README: all listed values are machine-learned estimates of what the stated method would give and should not be cited as calculations or measurements. Some random noise has been added.

With the ML-HSE06 functional, the defect-pair binding energy (all species neutral, positive for attraction) for one Ni atom in place of a host Si atom next to an extra Co atom between lattice sites in silicon works out to about 1.82 eV.
Evaluating the binding energy (cost of moving the two defects far apart, all species neutral) for the first-neighbour pair formed by substitutional Al and Fe at an interstitial site in Ge with ML-HSE06 gives 1.1 eV.
The ML-HSE06 number for the binding energy of the added interstitial of a vacant site bordered by one Zn in substitutional positions in germanium after capturing an interstitial Mo atom (remark: all defects neutral) is 2.3 eV.
What does ML-HSE06 give for the complex binding energy (sum of the two neutral formation energies minus that of the neutral pair) of the nearest-neighbour configuration of one Cu atom in an interstitial position and the S interstitial in SiGe, ordered as zinc blende (the real alloy is random)? 1.3 eV.
According to ML-HSE06, the attachment energy (one extra neutral interstitial joining a neutral cluster, positive if bound) for the vacancy-centred B3V cluster in Si (Fd-3m) with the Ni interstitial attached equals 2.3 eV.
At the ML-HSE06 level, the pair dissociation energy (energy needed to split the neutral pair into isolated neutral defects) for Sr on a host lattice site as a nearest neighbour of interstitial N in Si is 2.75 eV.
If ML-HSE06 is used for a substitutional Sb atom in the first coordination shell of substitutional Cu in silicon, the resulting pair binding strength (energy by which the neutral pair lies below its separate neutral constituents) is about 1.73 eV.
